Learned estimates of DFT results for possibly hypothetical materials (not first-principles results):

Formula, Symmetry, Functional, "Optical dielectric constant (real part, 633 nm)"
Fe3Si, "Imm2, #44", ML-DFT (r2SCAN), -2.2